Approximate values from a learned model (not simulated directly).

According to ML-r2SCAN, quasi-harmonic to first order, Sc₂Pt₃Ir (R-3m) has a direction-averaged linear expansion coefficient α_L(300 K) computed with the r2SCAN functional of 9.5 ppm/°C.

According to ML-DFT-HSE06, the (110) surface of CaGa2As2 (P21/c) (from the bulk band edges) has a VBM depth below vacuum of 4.11 eV.

At the ML-DFT-r2SCAN level, amorphous FeW (atomic ratio Fe:W = 55:45) (remark: a learned potential made the glass) shows a density ρ of 13.80 g/cm^3.

According to ML-r2SCAN with HSE06 band edges, Li on Zn's site in CuZn2GaS4 (I-42m) (in the growth that favours it most) (remark: further charges may be stable) has a midgap formation energy of -0.15 eV.

At the ML-r2SCAN+rVV10 level, P6/mmm TaB2(0001) on Fm-3m VN(100) (remark: this method failed a lab check) shows an ideal work of separation (W_sep) of 3.55 J m-2.

At the ML-DFT-HSE06 level, a V_N center in SrCa₂N₂ (P1) (remark: further charges may be stable) shows a (0/−1) defect level above the top of the valence band of 2.36 eV.

According to ML-DFT-r2SCAN, a V_Cr⁰ center in Pb₂ZrCrO₆ (P4mm) (Cr-rich limit) has an energy of formation of 7.35 eV.

According to ML-GW (G0W0 from r2SCAN), AlGe₂As (I-42d) has an estimated bandgap energy of 1.27 eV.

At the ML-r2SCAN with HSE06's shift level, amorphous GeAsSeS (atomic ratio Ge:As:Se:S = 27:21:22:30) (remark: a learned potential made the glass; this method failed a lab check) shows an estimated optical band gap (Tauc) of 1.53 eV.

At the ML-r2SCAN+rVV10 level, BaSe₂(110) (I4/mcm) (from the bulk band edges) shows a VBM depth below vacuum of 4.29 eV.

At the ML-DFT-r2SCAN level, Ba₂Mg₃Ag₁₀Ge₅Te₂₀ (I-4) shows an estimated bandgap energy of 0.47 eV.

At the ML-r2SCAN+rVV10 level, a film of CuPd(110) on MnP-structured PtSi(111) (remark: this method failed a lab check) shows a separation work of 3.18 J m-2.